Within ML-r2SCAN meta-GGA, trigonal MgPdS3Th in P3m1, no. 156 is found to have a formation energy of -1.57 eV per atom. a-Ti0.21Si0.29C0.5 (2.903 g/cc) was studied in ML-r2SCAN meta-GGA (remark: a learned potential made the glass), where its static dielectric constant equals 16.4. The (101) surface plane of tetragonal AlInSb2 in I-42d, no. 122 (from the bulk band edges) was studied in ML-HSE06 hybrid DFT, where its ionization potential equals 4.79 eV. Within ML-r2SCAN+U+rVV10, monoclinic As2H4MnO5 in Cc, no. 9 is found to have a bulk modulus of 22.0 GPa.